At the ML-r²SCAN level, BaSrCdCuO4 (Cm) (remark: without LO-TO splitting) shows a highest zone-center phonon of 565 cm-1.
At the ML-r²SCAN level, dimagnesium titanate (C2) (remark: without LO-TO splitting) shows a highest zone-center phonon of 713 cm-1.
At the ML-r²SCAN level, Co3La (P6_3/mmc) (remark: without LO-TO splitting) shows a highest zone-center phonon of 271 cm-1.
According to ML-r²SCAN+rVV10, Ti3H5N5O3Zn (Cc) (remark: without LO-TO splitting) has a highest zone-center phonon of 3528 cm-1.
According to ML-r²SCAN, BiZrSbO6 (P312) (remark: without LO-TO splitting) has a highest zone-center phonon of 672 cm-1.
According to ML-r²SCAN+rVV10, Cd4Bi2O (C2) (remark: without LO-TO splitting) has a highest zone-center phonon of 338 cm-1.
At the ML-r²SCAN+rVV10 level, In4SnTe4 (I-4) (remark: without LO-TO splitting) shows a highest zone-center phonon of 180 cm-1.
According to ML-r²SCAN, Ce3DyBeAl6Pt3 (P4mm) (remark: without LO-TO splitting) has a highest zone-center phonon of 409 cm-1.
At the ML-r²SCAN level, CrOF (Pbca) (remark: without LO-TO splitting) shows a highest zone-center phonon of 710 cm-1.
According to ML-r²SCAN+rVV10, SbAs3Te6 (I4/mmm) (remark: without LO-TO splitting) has a highest zone-center phonon of 185 cm-1.
At the ML-r²SCAN+U level, TlFeF4 (C2/c) (remark: without LO-TO splitting) shows a highest zone-center phonon of 557 cm-1.
According to ML-r²SCAN, Cu2ZnSiTeSe3 (P1) (remark: without LO-TO splitting) has a highest zone-center phonon of 394 cm-1.
According to ML-r²SCAN+U+rVV10, Fr2MoBr6 (Fm-3m) (remark: without LO-TO splitting) has a highest zone-center phonon of 224 cm-1.
According to ML-PBEsol+U, copper(II) pyroarsenate (Fdd2) (remark: without LO-TO splitting) has a highest zone-center phonon of 909 cm-1.
According to ML-r²SCAN, Sc4C3 (R-3m) (remark: without LO-TO splitting) has a highest zone-center phonon of 623 cm-1.
According to ML-r²SCAN, BaCo2B2 (I4/mmm) (remark: without LO-TO splitting) has a highest zone-center phonon of 610 cm-1.
According to ML-r²SCAN, CoCr(CN)6 (Fm-3m) (remark: without LO-TO splitting) has a highest zone-center phonon of 2326 cm-1.
According to ML-r²SCAN, Cd3BeSe4 (P-43m) (remark: without LO-TO splitting) has a highest zone-center phonon of 418 cm-1.
According to ML-r²SCAN, Ca6FeCrN6 (Amm2) (remark: without LO-TO splitting) has a highest zone-center phonon of 794 cm-1.
At the ML-r²SCAN+U level, TiFe2P4PbO16 (Cm) (remark: without LO-TO splitting) shows a highest zone-center phonon of 1192 cm-1.
At the ML-r²SCAN+U level, CaCO3 (P321) (remark: without LO-TO splitting) shows a highest zone-center phonon of 1494 cm-1.
At the ML-r²SCAN level, Cr5SnS8 (Cm) (remark: without LO-TO splitting) shows a highest zone-center phonon of 362 cm-1.
At the ML-r²SCAN level, Ba2TeSr3O6 (P4/mmm) (remark: without LO-TO splitting) shows a highest zone-center phonon of 598 cm-1.
According to ML-r²SCAN, SnPt5 (P6/mmm) (remark: without LO-TO splitting) has a highest zone-center phonon of 203 cm-1.